Estimated by a model fitted to DFT

Calculations on the Ge_Si-Pt_Si complex in silicon with ML-predicted HSE06 (remark: shallow levels aren't counted) yield a transition level for +2/+1 relative to the VBM of 0.01 eV.
Calculations on the Fe_Al-Ti_Al pair in α-Al2O3 with ML-predicted HSE06 (remark: shallow levels aren't counted) yield a -1/-2 thermodynamic level (from VBM) of 6.75 eV.
Calculations on the Be_B-Mo_B complex in h-BN (space group P63/mmc) with ML-predicted HSE06 (remark: shallow levels aren't counted) yield a transition level above valence band (-1/-2) of 5.49 eV.
With surrogate HSE06, we obtain for the Ga_Zr-Na_Zr complex in m-ZrO2 (remark: shallow levels aren't counted) an energy of the -2/-4 transition above the valence band top of 2.15 eV.